These calculated values have been blurred a little, so none is exact

approximate r2SCAN gives Sb_int in charge state +1 in Si3N4 (space group P63/m) (β-phase) a rate-limiting migration barrier (along [0 0 1]) of 0.08 eV.